Learned estimates of DFT results for possibly hypothetical materials (not first-principles results):

According to ML-DFT (r2SCAN), K14TlY10B5S30 (space group C2) has a formation energy from the elements of -1.7 eV per atom.
At the ML-DFT (r2SCAN) level, trigonal AuTa2N2 (space group P3m1, No. 156) shows a formation energy from the elements of -0.9 eV per atom.